Estimated by a model fitted to DFT

Formula, Space group, Case, Method, Remark, Result
θ-Al2O3, C2/m, "interstitial Co next to interstitial vanadium (V, which isn't a vacancy)", surrogate hybrid DFT (HSE06), shallow levels aren't counted, transition level below conduction band (+3/+2) 3.88 eV
2H-WS2, -, "Re_W substitution next to an extra, interstitial Ni atom", ML-predicted HSE06, shallow levels aren't counted, transition level below conduction band (0/-1) 0.08 eV
monoclinic ZrO2, P21/c, substitutional As on the Zr site as a nearest neighbour of N at an interstitial site, estimated HSE06, shallow levels aren't counted, -2/-3 level below the conduction band minimum 1.3 eV
cubic BAs, F-43m, one Ba atom in place of a host B atom and Cd occupying one B site side by side, surrogate HSE06, shallow levels aren't counted, E_C − ε(0/-1) 0.79 eV
c-BN, -, nearest-neighbor pair of a H_i interstitial and a Mn_B substitution, ML-HSE06, shallow levels aren't counted, depth of the +1/0 level below the CBM 3.72 eV
silicon, -, "complex of an extra, interstitial N atom and a Na_i interstitial", estimated HSE06, shallow levels aren't counted, E_C − ε(+2/+1) 1.08 eV
ferroelectric orthorhombic HfO2, -, nearest-neighbor pair of Y in place of one Hf atom and substitutional Lu on the Hf sublattice, ML-HSE06, shallow levels aren't counted, +1/0 transition level relative to the CBM (downward) 5.6 eV
β-Ga2O3, C2/m, Li_Ga substitutional defect with an extra Ga atom between lattice sites as its nearest neighbour, ML-predicted HSE06, shallow levels aren't counted, charge transition level (+2/+1) below the conduction band minimum 3.46 eV
zinc-blende GaAs, F-43m, Ge on Ga's site next to a vacancy of Ga, estimated HSE06, shallow levels aren't counted, E_C − ε(0/-1) 1.14 eV
c-In2O3, -, Mn_In-F_i complex, ML-HSE06, shallow levels aren't counted, CBM-referenced depth of ε(+2/+1) 2.46 eV
rutile TiO2, -, nearest-neighbour pair of the I_O substitutional defect and the Ga_O substitutional defect, surrogate HSE06, shallow levels aren't counted, charge transition level (+1/0) below the conduction band minimum 0.86 eV
cubic InP, F-43m, first-neighbour pair formed by Ni at an interstitial site and the Sc_In substitutional defect, surrogate HSE06, shallow levels aren't counted, ε(+1/0) measured down from the conduction band edge 0.94 eV
CuAu-I ordered InGaAs2, -, "Ba on Ga's site next to Ge on In's site, an ordered alloy", surrogate HSE06, shallow levels aren't counted, +2/+1 level below the conduction band minimum 0.63 eV
InGaZnO4, P2/m, "Nb_Zn-Zn_Ga complex, an ordered alloy", surrogate HSE06, shallow levels aren't counted, +2/+1 level below the conduction band minimum 0.49 eV
cubic Y2O3, -, Mg on Y's site next to Zn on Y's site, surrogate HSE06, shallow levels aren't counted, -2/-4 transition level relative to the CBM (downward) 0.09 eV
HfZrO4, Pc, "Re occupying one Zr site directly beside a vacancy on the O sublattice, an ordered alloy", ML-predicted HSE06, shallow levels aren't counted, +2/+1 thermodynamic level below the CBM 2.05 eV
zircon-type ZrSiO4, -, nearest-neighbor pair of an Y atom occupying a Si site and W at a Si site, ML-estimated HSE06, shallow levels aren't counted, distance of the +1/0 level below the conduction band 2.67 eV
β-Si3N4, -, iron replacing a silicon atom next to a sodium interstitial, ML-predicted HSE06, shallow levels aren't counted, +1/0 transition level relative to the CBM (downward) 5.28 eV
w-AlN, -, Zr on the Al sublattice directly beside Sn substituting for Al, surrogate HSE06, shallow levels aren't counted, transition level below conduction band (0/-1) 0.97 eV
α-quartz SiO2, -, interstitial K atom as a nearest neighbour of the V_Si defect, ML-estimated HSE06, shallow levels aren't counted, ε(+1/0) measured down from the conduction band edge 5.73 eV
2H-WSe2, -, Ag on W's site next to C on Se's site, ML-estimated HSE06, shallow levels aren't counted, transition level below conduction band (-2/-3) 0.08 eV
C, Fd-3m, In-on-C substitution as a nearest neighbour of In at a site normally held by C, ML-estimated HSE06, shallow levels aren't counted, transition level below conduction band (+1/0) 4.17 eV
rhombohedral LaAlO3, R-3c, Si on the O sublattice adjacent to the Be_La substitutional defect, surrogate HSE06, shallow levels aren't counted, CBM-referenced depth of ε(+5/+3) 3.34 eV